Machine-learning estimates, not calculations

Q: What does estimated r2SCAN+rVV10 give for a Mo₃B₂ (100)/VB (010) junction?
A: The work of separation (WoS) is 6.76 J m⁻².

Q: What does estimated r2SCAN+rVV10 give for an AgLaOS (102)/BaMoO₄ (001) junction?
A: The work of separation (WoS) is 0.71 J m⁻².

Q: What does estimated r2SCAN+rVV10 give for Fm-3m Ni(100) on I41md NbP(001)?
A: The work of separation (WoS) is 4.54 J m⁻².

Task: estimate the estimated r2SCAN+rVV10 result for C2/m NbSb2(20-1) on Fm-3m Ir(100).
Answer: work of separation (WoS) 3.4 J m⁻²

Task: estimate the estimated r2SCAN+rVV10 result for a Pd (110)/Pt₃Si (110) junction.
Answer: work of separation (WoS) 3.51 J m⁻²

Q: What does estimated r2SCAN+rVV10 give for a Ti₅Al₂C₃ (0001)/MoSi₂ (110) junction?
A: The work of separation (WoS) is 4.66 J m⁻².

Q: What does estimated r2SCAN+rVV10 give for a NbAu₂ (101̄0)/ThGe (100) junction?
A: The work of separation (WoS) is 3.07 J m⁻².

Q: What does estimated r2SCAN+rVV10 give for Sc(0001) on Nb2C(0001) (anti-CdI2 structure) (remark: this method has passed no lab check, and failed one on pairs that react)?
A: The interfacial cleavage energy is 3.93 J m⁻².